These calculated values have been blurred a little, so none is exact

Compound; Case; Method; Remark; Result
hexagonal La2O3; F_O substitution paired with Zr in place of one La atom; approximate HSE06; -; binding energy (positive if they attract) (F_O(+1) + Zr_La(-1) → F_O–Zr_La(0)) 0.26 eV
bixbyite Y2O3; nearest-neighbor pair of an O vacancy and a Ge atom occupying an Y site; approximate HSE06; some electrons of Ge_Y(-2) may be the host's own; complex binding energy, Ge_Y(-2) + v_O(0) → Ge_Y–v_O(-2) 1.43 eV